Surrogate-model predictions for real and hypothetical materials (not first-principles results):

SiTe2 (P21/c), (010) surface by ML-r2SCAN+D4 => ionization potential 5.27 eV